ML estimates for real and hypothetical materials (not first-principles results).

- ZrS2 monolayer contacted by Co (0001): ML-r2SCAN+rVV10 unrelaxed W_sep 1.44 J/m2
- monolayer MoSi2N4 on TiN(100): ML-r2SCAN+rVV10 unrelaxed W_sep 0.53 J/m2
- monolayer GaS on Ti(10-11): ML-r2SCAN+rVV10 unrelaxed W_sep 6.29 J/m2
- GeS monolayer contacted by Pt (111): ML-r2SCAN+rVV10 unrelaxed W_sep 2.30 J/m2
- Bi2Te3 monolayer contacted by Td-WTe2: ML-r2SCAN+rVV10 unrelaxed W_sep 0.25 J/m2
- monolayer GaSe on Ta2Se: ML-r2SCAN+rVV10 unrelaxed W_sep 0.28 J/m2
- monolayer SnSe2 on Ta(100): ML-r2SCAN+rVV10 unrelaxed W_sep 7.11 J/m2
- antimonene monolayer contacted by NiSi2 (111): ML-r2SCAN+rVV10 unrelaxed W_sep 0.79 J/m2
- α-In2Se3 monolayer (tetrahedral In down) contacted by W (110): ML-r2SCAN+rVV10 unrelaxed W_sep 5.14 J/m2
- monolayer HfSe2 on Ta2Se: ML-r2SCAN+rVV10 unrelaxed W_sep 0.38 J/m2
- arsenene monolayer contacted by NiAl (110): ML-r2SCAN+rVV10 unrelaxed W_sep 1.11 J/m2
- HfS2 monolayer contacted by Tl (0001): ML-r2SCAN+rVV10 unrelaxed W_sep 0.56 J/m2
- GeSe monolayer contacted by Ru (11-20): ML-r2SCAN+rVV10 unrelaxed W_sep 5.01 J/m2
- MoSSe monolayer (Se side down) contacted by MoSi2 (110): ML-r2SCAN+rVV10 unrelaxed W_sep 0.77 J/m2
- PdS2 monolayer contacted by Cu (111): ML-r2SCAN+rVV10 unrelaxed W_sep 1.29 J/m2
- BiOCl monolayer contacted by Au (110): ML-r2SCAN+rVV10 unrelaxed W_sep 0.44 J/m2
- BiOI monolayer contacted by NbN (100): ML-r2SCAN+rVV10 unrelaxed W_sep 0.69 J/m2
- BiOBr monolayer contacted by NbS2: ML-r2SCAN+rVV10 unrelaxed W_sep 0.23 J/m2
- ZrS2 monolayer contacted by Ag (100): ML-r2SCAN+rVV10 unrelaxed W_sep 0.88 J/m2
- WSSe monolayer (S side down) contacted by TiN (110): ML-r2SCAN+rVV10 unrelaxed W_sep 1.18 J/m2
- GaSe monolayer contacted by Hf (0001): ML-r2SCAN+rVV10 unrelaxed W_sep 4.26 J/m2
- PdS2 monolayer contacted by MoSi2 (110): ML-r2SCAN+rVV10 unrelaxed W_sep 1.56 J/m2
- WSe2 monolayer contacted by Pt (111): ML-r2SCAN+rVV10 unrelaxed W_sep 0.94 J/m2
- PtSe2 monolayer contacted by Cd (10-10): ML-r2SCAN+rVV10 unrelaxed W_sep 0.50 J/m2
- monolayer PtSe2 on Ti(10-11): ML-r2SCAN+rVV10 unrelaxed W_sep 5.02 J/m2
- HfS2 monolayer contacted by Zn (10-10): ML-r2SCAN+rVV10 unrelaxed W_sep 0.43 J/m2
- ZrNCl monolayer contacted by CuZn (110): ML-r2SCAN+rVV10 unrelaxed W_sep 0.28 J/m2
- monolayer SnS on Fe(110): ML-r2SCAN+rVV10 unrelaxed W_sep 3.09 J/m2
- PbI2 monolayer contacted by Bi (01-12): ML-r2SCAN+rVV10 unrelaxed W_sep 0.22 J/m2
- PtSe2 monolayer contacted by Ru (10-10): ML-r2SCAN+rVV10 unrelaxed W_sep 2.58 J/m2
- monolayer MoSSe (S side down) on Sn(101): ML-r2SCAN+rVV10 unrelaxed W_sep 0.41 J/m2
- monolayer WSe2 on Ca2N: ML-r2SCAN+rVV10 unrelaxed W_sep 1.44 J/m2